Machine-learning estimates, not calculations

Q: What does ML-hybrid DFT (HSE06) give for Li(Al)-Mo(Al) in sapphire (alumina)?
A: The binding energy (positive if they attract) (Fermi level at the conduction band's bottom) is -1.21 eV.

Q: What does ML-hybrid DFT (HSE06) give for P on O's site next to interstitial Ni in monoclinic HfO2 in P21/c?
A: The binding energy (positive if they attract) (P_O(0) + Ni_i(+1) → P_O–Ni_i(+1)) is 1.39 eV.

Task: estimate the estimated hybrid DFT (HSE06) result for C(N)-Hf(Ga) in wurtzite gallium nitride.
Answer: binding energy (positive if they attract) (C_N(-1) + Hf_Ga(+1) → C_N–Hf_Ga(0)) 0.5 eV

Task: estimate the ML-predicted hybrid DFT (HSE06) result for Ge on Zr's site next to interstitial Mn in monoclinic ZrO2 in P21/c.
Answer: binding energy (positive if they attract) (Fermi level at mid-gap) 0.82 eV

Task: estimate the surrogate hybrid DFT (HSE06) result for Be(Ga)-Nb(Ga) in beta-gallium oxide.
Answer: binding energy (positive if they attract) (Be_Ga(-1) + Nb_Ga(0) → Be_Ga–Nb_Ga(-1)) 0.15 eV

Task: estimate the ML-hybrid DFT (HSE06) result for Sn(Al)-V(N) in wurtzite aluminum nitride.
Answer: binding energy (positive if they attract) (Sn_Al(0) + v_N(0) → Sn_Al–v_N(0)) 3.15 eV

Q: What does ML-predicted hybrid DFT (HSE06) give for Mn on Si's site next to Si on N's site in β-Si3N4 in P63/m?
A: The binding energy (positive if they attract) (Fermi level at mid-gap) is 2.49 eV.

Q: What does ML-predicted hybrid DFT (HSE06) give for Mg(Si)-Na(i) in low quartz (silica)?
A: The binding energy (positive if they attract) (Mg_Si(-2) + Na_i(+1) → Mg_Si–Na_i(-1)) is 2.6 eV.